{"compound": "H2CdAsS4", "space_group": "Pmn2_1", "system": "As vacancy defect (Vac_As), in the growth regime where the defect forms most readily", "method": "ML-r2SCAN with HSE06 band edges", "remark": "further charges may be stable", "defect formation energy of the +2 charge state for EF at the valence band edge [eV]": 0.55}
{"compound": "K2Zn21Se22", "space_group": "Pm", "system": "K on Zn's site, in the growth that favours it most", "method": "ML-r2SCAN with HSE06 band edges", "remark": "further charges may be stable", "defect formation energy of the +2 charge state for EF at the valence band edge [eV]": 2.11}
{"compound": "Zn3SeO2", "space_group": "Immm", "system": "Zn vacancy defect (Vac_Zn), in the growth regime where the defect forms most readily", "method": "ML-r2SCAN with HSE06 band edges", "remark": "further charges may be stable", "defect formation energy of the +2 charge state for EF at the valence band edge [eV]": 1.82}
{"compound": "ScInS3", "space_group": "Cmc2_1", "system": "Al substituting for Sc (Al_Sc), in the growth regime where the defect forms most readily", "method": "ML-r2SCAN+rVV10 with HSE06 band edges", "remark": "further charges may be stable", "defect formation energy of the +2 charge state for EF at the valence band edge [eV]": 0.76}
{"compound": "FrRb2As", "space_group": "Fm-3m", "system": "As on Rb's site, in the growth that favours it most", "method": "ML-r2SCAN+rVV10 with HSE06 band edges", "remark": "further charges may be stable", "defect formation energy of the +2 charge state for EF at the valence band edge [eV]": 1.01}
{"compound": "Mg2TeSiAs4", "space_group": "I-4", "system": "Si-on-Te antisite (Si_Te), in the growth regime where the defect forms most readily", "method": "ML-r2SCAN+rVV10 with HSE06 band edges", "remark": "further charges may be stable", "defect formation energy of the +2 charge state for EF at the valence band edge [eV]": 2.12}
{"compound": "Li3TlTiS4", "space_group": "P-43m", "system": "S-on-Ti antisite (S_Ti), in the growth regime where the defect forms most readily", "method": "ML-r2SCAN with HSE06 band edges", "remark": "further charges may be stable", "defect formation energy of the +2 charge state for EF at the valence band edge [eV]": 0.73}
{"compound": "chalcopyrite BeSnP2", "system": "P-on-Be antisite (P_Be), in the growth regime where the defect forms most readily", "method": "ML-r2SCAN with HSE06 band edges", "remark": "further charges may be stable", "defect formation energy of the +2 charge state for EF at the valence band edge [eV]": 0.76}
{"compound": "Ca5MgO6", "space_group": "C2/m", "system": "Mg vacancy defect (Vac_Mg), in the growth regime where the defect forms most readily", "method": "ML-r2SCAN+rVV10 with HSE06 band edges", "remark": "further charges may be stable", "defect formation energy of the +2 charge state for EF at the valence band edge [eV]": 3.33}
{"compound": "Ba2GaSiN", "space_group": "P2_1/m", "system": "Ba vacancy defect (Vac_Ba), in the growth regime where the defect forms most readily", "method": "ML-r2SCAN+rVV10 with HSE06 band edges", "remark": "further charges may be stable", "defect formation energy of the +2 charge state for EF at the valence band edge [eV]": 3.42}
{"compound": "Ca3ZrGe2O9", "space_group": "P2_1/c", "system": "O vacancy defect (Vac_O), in the growth regime where the defect forms most readily", "method": "ML-r2SCAN with HSE06 band edges", "remark": "further charges may be stable", "defect formation energy of the +2 charge state for EF at the valence band edge [eV]": -4.83}
{"compound": "Zr2TeO4(AsO4)2", "space_group": "Cmce", "system": "N on O's site, in the growth that favours it most", "method": "ML-r2SCAN with HSE06 band edges", "remark": "further charges may be stable", "defect formation energy of the +2 charge state for EF at the valence band edge [eV]": 1.90}
{"compound": "NaAlS2", "space_group": "I-42d", "system": "S-on-Al antisite (S_Al), in the growth regime where the defect forms most readily", "method": "ML-r2SCAN+rVV10 with HSE06 band edges", "remark": "further charges may be stable", "defect formation energy of the +2 charge state for EF at the valence band edge [eV]": 0.68}
{"compound": "ordered CdTe0.25S0.75", "space_group": "Pmn2_1", "system": "Te-on-S antisite (Te_S), in the growth regime where the defect forms most readily", "method": "ML-r2SCAN+rVV10 with HSE06 band edges", "remark": "further charges may be stable", "defect formation energy of the +2 charge state for EF at the valence band edge [eV]": 0.65}
{"compound": "Na14Cd2O9", "space_group": "P-3", "system": "Ti substituting for Cd (Ti_Cd), in the growth regime where the defect forms most readily", "method": "ML-r2SCAN with HSE06 band edges", "remark": "further charges may be stable", "defect formation energy of the +2 charge state for EF at the valence band edge [eV]": -3.27}
{"compound": "AcSc2AlSi2O10", "space_group": "P1", "system": "interstitial Al, in the growth that favours it most", "method": "ML-r2SCAN with HSE06 band edges", "remark": "further charges may be stable", "defect formation energy of the +2 charge state for EF at the valence band edge [eV]": -4.19}